ML estimates for known or invented materials (not calculations):

hexagonal Sr3In7Ag2PdAu2 [P-62m] was studied in ML-r2SCAN, where its E-modulus equals 57 GPa.
Within ML-r2SCAN, Fe5ScIn4 [P4/mmm] is found to have a bulk/shear modulus ratio of 2.03.
Within ML-r2SCAN, PtZrAg [Cmcm] is found to have a cohesive energy Ec of 5.50 eV atom⁻¹.
Within ML-r2SCAN+U shifted to the HSE06 gap, hexagonal Na2MnIn2O6 [P6_3/mmc] is found to have an absorption threshold for vertical transitions at α = 1 μm⁻¹ of 3.87 eV.
Within ML-r2SCAN, monoclinic RhMnGa4 [P2_1/c] is found to have an electronic density of states at the Fermi level N(EF) of 0.292 per eV per atom.
Within ML-r2SCAN, tetragonal Zr5Co4Pt [P4/mmm] is found to have a root-mean-square Fermi velocity of 3.77 ×10⁵ m/s.
orthorhombic Y5LaPd6 [Cmmm] was studied in ML-r2SCAN, where its volume-normalised absorption cross-section of a small spherical particle in water over 700–1350 nm equals 8.52 μm²/μm³.
Within ML-r2SCAN, BaMg2Si2O7 [Pmn21] (at 300 K) is found to have a κ_lat (grain size 100 nm) of 1.55 W/(m K).
tetragonal TaMnRh2 [P4/mmm] was studied in ML-r2SCAN, where its C44 equals 111.2 GPa.
monoclinic Ba3Gd3Y2Nb3O18 [P2/c] (absolute temperature 300 K) was studied in ML-r2SCAN, where its thermal diffusivity of the lattice equals 0.96 mm²/s.
Within ML-r2SCAN, monoclinic ZnSb4O9 [P2/c] is found to have an E-modulus of 124 GPa.
rhombohedral RaTcBr2F4 [R-3m] was studied in ML-r2SCAN, where its total infrared absorption intensity equals 1938 km/mol.
Within ML-r2SCAN, trigonal BaCa2In6O12 [P-3] is found to have an ab-plane hole mass of 4.8 m0.
Within ML-r2SCAN shifted to the HSE06 gap, Rb3Fe2GaO6 [P21] is found to have a real part of the refractive index for E ∥ c at 589 nm of 1.82.
Within ML-r2SCAN, CaZnSnO4 [Imma] is found to have an estimated SOC-corrected minimum direct gap of 2.39 eV.
Within ML-r2SCAN with HSE06 band edges, Ge on the Ga site in tetragonal GaScAs2 [P-4m2] (at the chemical potential limit most favorable to the defect) (remark: further charges may be stable) is found to have a formation energy (charge -1, Fermi level at VBM) of 2.17 eV.